Estimates, from a fitted model

# ML-estimated Hill shear modulus [GPa]; ML-estimated T_m [kelvin]; ML-estimated volume per atom [Å³]
AlHO4Sr3 is 53 1963 14.21
KCaF3 (potassium calcium trifluoride) is 28.1 1409 16.75
AlN0.9As0.1 [P63mc] is 111 2350 11.35
F3KSr is 22.8 1372 18.83
In2O7SrY2 is 68 2155 13.66
Co6NiGe6 is 87 1239 12.81
Co2Ga3 is 72 1191 13.55
Ni2PtSb2Ti is 49.3 1323 17.19